Learned estimates of DFT results (not first-principles results).

| crystal | functional | unrelaxed work of separation [J/m²] |
|---|---|---|
| monolayer WSi2N4 on ZrTe2 | ML-r²SCAN+rVV10 | 0.27 |